These calculated values have been blurred a little, so none is exact.

For Sc on Hf's site next to Ta on Hf's site in HfO2 (Pca21), we find the approximate r2SCAN pair binding energy (positive if bound) for Sc_Hf^0 + Ta_Hf^+ → (Sc_Hf–Ta_Hf)^+ to be 0.0 eV.
With exchange and correlation described by approximate r2SCAN with hybrid band edges, the conduction band offset (CBO, Hf0.8Zr0.2O1.45N0.36 relative to Si) for a Hf0.8Zr0.2O1.45N0.36/Si gate stack (remark: a learned potential made the glass; this method failed its lab check) is 0.92 eV.
The approximate HSE06 (+/2+) charge transition level above the VBM for Al on Hf's site next to Ta on Hf's site in HfZrO4 (Pc, an ordered alloy) (remark: the host may rearrange around Al_Hf–Ta_Hf(+2)) is 0.52 eV.
Checked the approximate r2SCAN+rVV10 with HSE06 band edges CBO (BiOCl relative to InOBr) for a BiOCl/InOBr van der Waals heterostructure and got -0.47 eV.
If approximate r2SCAN is used for the interface between largely disordered Mg and HfSiO4, interfacial oxygen 7 nm⁻² (remark: a learned potential made the glass), the resulting unrelaxed work of separation is about 2.06 J/m^2.
